# Learned estimates of DFT results (not first-principles results)

Crystal, Functional, Remark, Electron barrier [eV]
P-3m1 Er2O2Se (01-11) contacted by Pm-3m AuZn (110), ML-r2SCAN+rVV10 with HSE06 band edges, this method failed a lab check; 4f levels left out, 1.6
P-4m2 Ga2AsP (100) [zincblende (110)] contacted by Fm-3m Cu (110), ML-r2SCAN+rVV10 with HSE06 band edges, this method failed a lab check, 1.1
Pm-3m PdCu3(100) on P21 HfZrO4(102) [ferroelectric hafnia (210)], ML-r2SCAN+rVV10 with HSE06 band edges, this method failed a lab check, 2.2
P2_1/c HfO2 (11-1) contacted by C2/m Sr2Ru3O10 (100), ML-r2SCAN+rVV10 with HSE06 band edges, this method failed a lab check, 3.2
Pnna GeAsSe (001) contacted by P4/mmm NbRu (101), ML-r2SCAN+rVV10 with HSE06 band edges, this method failed a lab check, 1.3
P4_2/mnm GeO2 (101) contacted by Pm-3n Nb3Pt (110), ML-r2SCAN+rVV10 with HSE06 band edges, this method failed a lab check, 0.3
C2/m Y2Si2O7 (110) contacted by P-3m1 Sb2Te (0001), ML-r2SCAN+rVV10 with HSE06 band edges, this method failed a lab check, 3.2
Ia-3 Sc2O3 (110) contacted by I4/mcm Nb5Ge3 (110), ML-r2SCAN+rVV10 with HSE06 band edges, this method failed a lab check, 1.4
Pm-3n W(100) on R-3 CaSnF6(01-12), ML-r2SCAN+rVV10 with HSE06 band edges, this method failed a lab check, 1.1
F-43m LiZnN (100) contacted by P-62m TaN (10-10), ML-r2SCAN+rVV10 with HSE06 band edges, this method failed a lab check, 0.4
P6_3mc BeO (10-10) contacted by Pm-3m ZrRu (110), ML-r2SCAN+rVV10 with HSE06 band edges, this method failed a lab check, 4.7
I4/mmm Sr2TiO4 (001) contacted by Fd-3m YNi2 (111), ML-r2SCAN+rVV10 with HSE06 band edges, this method failed a lab check, 0.0
R-3 MnTiO3 (0001) contacted by Pm-3m YMg (111), ML-r2SCAN+rVV10 with HSE06 band edges, this method failed a lab check, 0.6
R-3 MgPSe3 (0001) contacted by Pm-3m FeRh (100), ML-r2SCAN+rVV10 with HSE06 band edges, this method failed a lab check, 1.8
"Pnnm Pd2B(101) on Fm-3m NaBr(100), fit 2", ML-r2SCAN+rVV10 with HSE06 band edges, this method failed a lab check, 2.4
R3m GeTe (11-20) contacted by P6_3/mcm Zr5Si3 (10-10), ML-r2SCAN+rVV10 with HSE06 band edges, this method failed a lab check, 0.5
Pnnm FeP2 (101) contacted by P6_3/mmc Ti3Al (0001), ML-r2SCAN+rVV10 with HSE06 band edges, this method failed a lab check, 0.7
P6_3/mmc GaS (0001) contacted by Fm-3m Cu (111), ML-r2SCAN+rVV10 with HSE06 band edges, this method failed a lab check, 0.4
I4/mmm Ba4As2O (001) contacted by P6/mmm LaCu2 (0001), ML-r2SCAN+rVV10 with HSE06 band edges, this method failed a lab check, 0.3
Pmc2_1 ScAlN2 (100) [wurtzite (11-20)] contacted by Im-3m Na (100), ML-r2SCAN+rVV10 with HSE06 band edges, this method failed a lab check, 1.8
Im-3m V(100) on F-43m GaN(110), ML-r2SCAN+rVV10 with HSE06 band edges, this method failed a lab check, 0.7
I4/mmm Bi2O2Se (112) contacted by Fd-3m ScNi2 (111), ML-r2SCAN+rVV10 with HSE06 band edges, this method failed a lab check, -0.6
"Pmc2_1 AlGaN2 (100) [wurtzite (11-20)] contacted by Im-3m Cs (100), coincidence cell 4", ML-r2SCAN+rVV10 with HSE06 band edges, this method failed a lab check, 1.3
Fd-3m LuIr2(100) on Fd-3m C(111), ML-r2SCAN+rVV10 with HSE06 band edges, this method failed a lab check, 4.2
Cmcm Sr3Sn2O7 (100) contacted by R32 Ni3Se2 (10-11), ML-r2SCAN+rVV10 with HSE06 band edges, this method failed a lab check, 1.5
F-43m ErNiSb (110) contacted by Pm-3m ScPt3 (100), ML-r2SCAN+rVV10 with HSE06 band edges, this method failed a lab check; 4f levels left out, 0.3
Fm-3m Li2Te (111) contacted by P4/mmm TiAl (101), ML-r2SCAN+rVV10 with HSE06 band edges, this method failed a lab check, 1.0
I4/mmm MoSi2(001) on P3121 AlPO4(10-10), ML-r2SCAN+rVV10 with HSE06 band edges, this method failed a lab check, 1.0
P-4m2 InGaP2 (112) [zincblende (110)] contacted by P6_3/mmc Ti2GaC (0001), ML-r2SCAN+rVV10 with HSE06 band edges, this method failed a lab check, 0.7
"P42/mnm IrO2(100) on P42/nmc ZrO2(001), fit 2", ML-r2SCAN+rVV10 with HSE06 band edges, this method failed a lab check, 2.6
Fm-3m Au(110) on P4/nmm LaCuOS(102), ML-r2SCAN+rVV10 with HSE06 band edges, this method failed a lab check, 2.0
Pm-3m PrB6(111) on I41/a BaMoO4(001), ML-r2SCAN+rVV10 with HSE06 band edges, this method failed a lab check; 4f levels left out, 0.8